Estimates for ideal, clean interfaces

MoB2(10-14) (R-3m) covered by Tl(0001) (P63/mmc)
functional: surrogate r²SCAN+rVV10
W_sep: 1.53 J m-2

LaCuOSe(102) (P4/nmm) covered by CaTiO3(010) (Pnma)
functional: surrogate r²SCAN+rVV10
W_sep: 1.16 J m-2

LaPd3(100) (Pm-3m) covered by LaSn3(100) (Pm-3m)
functional: surrogate r²SCAN+rVV10
W_sep: 2.93 J m-2

SrMg2Bi2(0001) (P-3m1) covered by SrZn2P2(0001) (P-3m1)
functional: surrogate r²SCAN+rVV10
W_sep: 0.93 J m-2

SnS2(0001) (P-3m1) covered by Ag2SiO3(001) (P212121)
functional: surrogate r²SCAN+rVV10
W_sep: 0.42 J m-2

Ccce AuSn4(110) on P4/mmm Sr2Nb5O9(001)
functional: surrogate r²SCAN+rVV10
W_sep: 0.96 J m-2

OsSi(110) (P213) covered by FeCo(110) (Pm-3m)
functional: surrogate r²SCAN+rVV10
remark: this method failed a lab check: work of separation
W_sep: 4.26 J m-2

PtAl(100) (P213) covered by TiB2(0001) (P6/mmm)
functional: surrogate r²SCAN+rVV10
W_sep: 4.31 J m-2

Ta(110)/SrSnO3(001)
functional: surrogate r²SCAN+rVV10
remark: this method failed a lab check: a work of adhesion's change between two substrates
W_sep: 4.07 J m-2

In(101)/Ti-ended Ti2AlC(0001)
functional: surrogate r²SCAN+rVV10
remark: this method has passed no lab check, and failed one on pairs that react
W_sep: 3.16 J m-2

Pb(111) on Sn-ended CaSnO3(010) (orthorhombic perovskite structure)
functional: surrogate r²SCAN+rVV10
remark: this method failed a lab check: a work of adhesion's change between two substrates
W_sep: 0.83 J m-2

CdTe(110) (F-43m) covered by RuB2(110) (Pmmn)
functional: surrogate r²SCAN+rVV10
remark: this method failed a lab check: work of separation
W_sep: 1.08 J m-2

Pnma Pt2Ge3(001) on P-3m1 ZrTe2(0001)
functional: surrogate r²SCAN+rVV10
W_sep: 0.6 J m-2

NiSb(10-10) (P63/mmc) covered by TaO2(100) (P42/mnm)
functional: surrogate r²SCAN+rVV10
W_sep: 0.81 J m-2

Rh(111)/WB(112)
functional: surrogate r²SCAN+rVV10
remark: this method has passed no lab check, and failed one on pairs that react
W_sep: 4.76 J m-2

V2C(111) (Pbcn) covered by NbPd3(101) (I4/mmm)
functional: surrogate r²SCAN+rVV10
W_sep: 4.89 J m-2

Fm-3m Al(100) on Fm-3m Ca(111)
functional: surrogate r²SCAN+rVV10
W_sep: 1.69 J m-2

P63/mmc Mo2GaC(0001) on Immm Sr2PdO3(001)
functional: surrogate r²SCAN+rVV10
remark: this method failed a lab check: work of separation
W_sep: 1.74 J m-2

TlCl(110) (Pm-3m) covered by BiFeO3(11-20) (R3c)
functional: surrogate r²SCAN+rVV10
W_sep: 0.75 J m-2

Fe2O3(0001) (R-3c) covered by Ti2O(0001) (P-3m1)
functional: surrogate r²SCAN+rVV10
remark: this method failed a lab check: work of separation
W_sep: 3.85 J m-2

Co(100) (Fm-3m) covered by HfH2(101) (I4/mmm)
functional: surrogate r²SCAN+rVV10
W_sep: 3.54 J m-2

BeO(10-10) (P63mc) covered by KYS2(10-14) (R-3m)
functional: surrogate r²SCAN+rVV10
W_sep: 1.06 J m-2

Ba3Nb2O8(0001) (R-3m) covered by ThIr5(0001) (P6/mmm)
functional: surrogate r²SCAN+rVV10
remark: this method failed a lab check: work of separation
W_sep: 0.72 J m-2

TeO3(10-11) (R-3c) covered by TaSb2(001) (C2/m)
functional: surrogate r²SCAN+rVV10
remark: this method failed a lab check: work of separation
W_sep: 5.57 J m-2

Fm-3m Pb(100) on Pm-3m TbZn(110)
functional: surrogate r²SCAN+rVV10
W_sep: 1.6 J m-2

Mg(10-10) (P63/mmc) covered by Ti2GaN(0001) (P63/mmc)
functional: surrogate r²SCAN+rVV10
W_sep: 2.99 J m-2

MnPd(001) (P4/mmm) covered by AuSn(10-10) (P63/mmc)
functional: surrogate r²SCAN+rVV10
W_sep: 2.52 J m-2

CuPd(110) on WSi-ended W5Si3(110) (W5Si3 structure)
functional: surrogate r²SCAN+rVV10
remark: this method has passed no lab check, and failed one on pairs that react
W_sep: 4.31 J m-2

ThO2(110) (Fm-3m) covered by AgGaS2(101) (I-42d)
functional: surrogate r²SCAN+rVV10
W_sep: 0.88 J m-2

I4/mmm RbAgO(110) on F-43m GaP(110)
functional: surrogate r²SCAN+rVV10
W_sep: 0.44 J m-2

Mo(110) on SrSnO3(001) (orthorhombic perovskite structure)
functional: surrogate r²SCAN+rVV10
remark: this method failed a lab check: a work of adhesion's change between two substrates
W_sep: 3.36 J m-2

I4/mmm Sr2ZnN2(110) on I4/mmm Sr3Ti2O7(001)
functional: surrogate r²SCAN+rVV10
W_sep: 0.73 J m-2